Formula	Symmetry	Theory	ε″ (interband, 0.75 eV)
YZn2GaAl	I4mm	ML-DFT-r2SCAN	28.6
orthorhombic Ca2Au3Rh4	Pmm2	ML-DFT-r2SCAN	59
tetragonal Mg10Nb3Al15Fe12Pd4	P4/mmm	ML-DFT-r2SCAN	46.6
tetragonal Y2AgCo2	P4/mbm	ML-DFT-r2SCAN	38.1
tetragonal Mn2Cu3Te10Pt	I-42m	ML-r2SCAN+rVV10	32.0
orthorhombic Ba3ZnAg4	Pmmn	ML-DFT-r2SCAN	36.1
orthorhombic La3In2Co15P5	Pmc2_1	ML-DFT-r2SCAN	45.7
tetragonal Zr4ZnBi	P4/mcc	ML-DFT-r2SCAN	43.4
tetragonal ScIr5Cu4	P4/mmm	ML-DFT-r2SCAN	74
tetragonal SNbIr2	I4/mmm	ML-DFT-r2SCAN	16.3
CuSbPTe	R-3m	ML-r2SCAN+rVV10	19.7
Ti3Rh2Pd	P4/mmm	ML-DFT-r2SCAN	53